Estimates, from a fitted model

compound | ML-estimated elastic constant C11 [GPa]
Sn<sub>0.8</sub>Co<sub>6.32</sub>Se<sub>0.836</sub>S<sub>0.044</sub>: 199
Sn<sub>0.064</sub>Al<sub>0.736</sub>Ni<sub>6.32</sub>W<sub>0.88</sub>: 286
CaSbNO2: 99
VH<sub>5</sub>: 50
Mn<sub>1.81</sub>V<sub>0.19</sub>O<sub>3</sub>: 218
Ba2Te2Zr3O12: 149
KTa<sub>0.94</sub>Nb<sub>0.06</sub>O<sub>3</sub>: 401
Nd<sub>0.37</sub>CoMg<sub>4.63</sub>: 88